ScP in P6_3mc, #186, vacant Sc site by ML-r²SCAN+rVV10 with HSE06 band edges (remark: further charges may be stable) -> trap level E_t − E_v (+/0) 0.43 eV
MgCaTe2 in Fd-3m, #227, Te-site P by ML-r²SCAN+rVV10 with HSE06 band edges (remark: further charges may be stable) -> trap level E_t − E_v (+/0) 0.22 eV